Machine-learning estimates, not calculations

Task: estimate the surrogate HSE06 result for Ti on the Hf site paired with an interstitial Cu atom in monoclinic hafnium oxide [#14] (remark: shallow levels aren't counted).
Answer: (2−/3−) level relative to the valence band maximum 5.66 eV